Learned estimates of DFT results for real and hypothetical materials (not calculations)

* C5H8O5N2 (P-1), (013) surface: ML-r²SCAN+U IP 6.45 eV
* Ra2In2O5 (Ima2), Ra migration by the vacancy mechanism, charge: 2, path: the easiest: ML-r²SCAN on a learned potential's paths migration barrier E_m 1.69 eV
* berlinite-type GaPO4(01−12)–AgMg(110) interface: ML-r²SCAN+rVV10 (remark: this method failed a lab check) interface separation energy 1.35 J/m^2
* tetragonal Hf2Zr2O (P4/mmm): ML-DFT (r2SCAN) modulus of rigidity (G) 78 GPa